At the ML-DFT (r2SCAN) level, Ni13Co13La8N8 (space group Pmm2) shows an unscreened free-electron (Drude) plasma energy of 1.60 eV.